Within ML-r2SCAN, Bi5O7Br (space group Ibca) is found to have an electronic permittivity by r2SCAN of 5.1. ZrNbO4 (space group P-1) was studied in ML-r2SCAN, where its electronic permittivity equals 7.3.